ZnFe2S4 [Fd-3m, No. 227] by ML-r²SCAN → mean LO phonon frequency ωLO 37.3 meV
CuZr2N3 [P21/m, No. 11] by ML-r²SCAN → mean LO phonon frequency ωLO 65.0 meV
MgGe(AsO4)2 [C2/m, No. 12] by ML-r²SCAN → mean LO phonon frequency ωLO 70.1 meV
FrSb(PO4)2 [R-3, No. 148] by ML-r²SCAN → mean LO phonon frequency ωLO 46.3 meV
Ra3SrTa2O9 [P-3m1, No. 164] by ML-r²SCAN → mean LO phonon frequency ωLO 55.5 meV
MgFe2(ThO4)2 [P21/c, No. 14] by ML-r²SCAN → mean LO phonon frequency ωLO 63.3 meV
cupric bromide [P3m1, No. 156] by ML-r2SCAN+rVV10 and r2SCAN → mean LO phonon frequency ωLO 19.8 meV
NdMgCuAs2 [P3m1, No. 156] by ML-r²SCAN → mean LO phonon frequency ωLO 23.9 meV
Pb2YTaO6 [P21/c, No. 14] by ML-r²SCAN → mean LO phonon frequency ωLO 57.4 meV
Sr2InN2Br [P31m, No. 157] by ML-r²SCAN → mean LO phonon frequency ωLO 43.6 meV
BaSr2Ca3Mg3Sb6 [Fmmm, No. 69] by ML-r2SCAN+rVV10 and r2SCAN → mean LO phonon frequency ωLO 18.9 meV
Fr3KSb2Cl10 [Fddd, No. 70] by ML-r2SCAN+rVV10 and r2SCAN → mean LO phonon frequency ωLO 19.0 meV
GeAsGa [P21, No. 4] by ML-r2SCAN+rVV10 and r2SCAN → mean LO phonon frequency ωLO 29.4 meV
Y3BiO6 [Ia-3, No. 206] by ML-r²SCAN → mean LO phonon frequency ωLO 62.3 meV
LiBa3US6 [R-3c, No. 167] by ML-r2SCAN+rVV10 and r2SCAN → mean LO phonon frequency ωLO 33.0 meV
α-lithia by ML-r²SCAN → mean LO phonon frequency ωLO 89.5 meV
ScAgOTe [P4/nmm, No. 129] by ML-r²SCAN → mean LO phonon frequency ωLO 33.6 meV
BeZn4O5 [P21/c, No. 14] by ML-r²SCAN → mean LO phonon frequency ωLO 70.8 meV
Ba5Sr4Si3O15 [Pmm2, No. 25] by ML-r²SCAN → mean LO phonon frequency ωLO 44.7 meV
BaZn3AlGaO7 [P63mc, No. 186] by ML-r²SCAN → mean LO phonon frequency ωLO 50.5 meV
SnP2Se7 [Fddd, No. 70] by ML-r2SCAN+rVV10 and r2SCAN → mean LO phonon frequency ωLO 21.3 meV
BaLa2F8 [P63/mmc, No. 194] by ML-r²SCAN → mean LO phonon frequency ωLO 43.6 meV
C9H6OS [Pc] by ML-r²SCAN → mean LO phonon frequency ωLO 42.5 meV
C13H6S12 [P-1] by ML-r²SCAN → mean LO phonon frequency ωLO 39.2 meV